Calculated results with some random noise added

monoclinic HfO2 (P21/c), In on Hf's site next to Mg on Hf's site by approximate HSE06 (remark: the host may rearrange around In_Hf–Mg_Hf(+2); the host may rearrange around In_Hf–Mg_Hf(+1)) => E(+2/+1) − E_VBM 0.13 eV
m-ZrO2, F interstitial adjacent to Cl substituting for O by approximate HSE06 (remark: the host may rearrange around Cl_O(+3); F_i(+1) can rearrange into a lower defect; F_i can rearrange into a lower defect) => complex binding energy with E_F at the host's own trapped hole's level 1.24 eV
θ-Al2O3 (C2/m), nearest-neighbour configuration of F occupying one O site and Hf on the Al sublattice by approximate HSE06 => Fermi-level-dependent binding energy at the valence band's top -0.81 eV
SiC, S_Si with a neighbouring V_Si with charge +1, 4H, unpaired electrons: 1 by approximate r2SCAN => energy barrier for diffusion (excluding formation) (within the (0 0 1) plane) 5.84 eV
wurtzite GaN, Ca_Ga-Be_i pair by approximate HSE06 => binding energy with the Fermi level at the conduction band's bottom 1.51 eV
α-quartz SiO2, first-neighbour pair formed by an interstitial Cu atom and the Sn-on-Si substitution by approximate HSE06 (remark: the host may rearrange around Sn_Si–Cu_i(-1); the host may rearrange around Cu_i(-1)) => binding energy (Fermi level at the conduction band's bottom) 1.46 eV
HfZrO4 (Pc), La on Hf's site next to Sr on Hf's site, an ordered alloy by approximate HSE06 (remark: the host may rearrange around La_Hf–Sr_Hf(-1)) => -1/-3 level, VBM-referenced 1.46 eV
hafnon (HfSiO4), one Si atom in place of a host Hf atom paired with Ti at a site normally held by Hf at nearest-neighbour distance by approximate HSE06 (remark: the host may rearrange around Si_Hf–Ti_Hf(+2)) => position of the +2/+1 level above the VBM 0.93 eV
2H-MoS2, complex of a niobium atom occupying a molybdenum site and oxygen replacing a sulfur atom by approximate HSE06 => binding energy with the Fermi level at the conduction band's bottom 0.38 eV
wurtzite AlN (P63mc), Zr_Al substitution beside a boron atom occupying an aluminum site by approximate HSE06 => stabilization energy of the pair in B_Al(0) + Zr_Al(+1) → B_Al–Zr_Al(+1) 0.36 eV
InGaZnO4 (P2/m), Sn on Ga's site next to interstitial H, an ordered alloy by approximate HSE06 => binding energy (positive if they attract) (Sn_Ga(+1) + H_i(+1) + 2 e⁻ → Sn_Ga–H_i(0)) 0.11 eV
Si3N4 (P63/m), P on the N site paired with a N vacancy with charge +1, β-phase by approximate r2SCAN (remark: At the highest saddle the closed shell isn't the lowest electronic state) => long-range migration barrier (along [0 0 1]) 4.96 eV
bixbyite Y2O3, nearest-neighbour configuration of the O monovacancy and Zr at a site normally held by Y by approximate HSE06 => binding energy associated with Zr_Y(0) + v_O(0) → Zr_Y–v_O(0) 0.41 eV
rutile SnO2 (P42/mnm), substitutional Al on the Sn site immediately neighbouring the O monovacancy by approximate HSE06 => binding energy evaluated at the valence band's top 0.3 eV
bulk hexagonal BN, Mg in place of one B atom next to a vacancy on the B site by approximate HSE06 (remark: Mg_B–v_B(0) can rearrange into a lower defect; Mg_B–v_B(0) has rearranged away from the named sites; Mg_B–v_B can rearrange into a lower defect; v_B can rearrange into a lower defect) => neutral complex dissociation energy 3.43 eV
rock-salt MgO, -1 state of F_int by approximate r2SCAN => migration barrier (in all three dimensions) 0.82 eV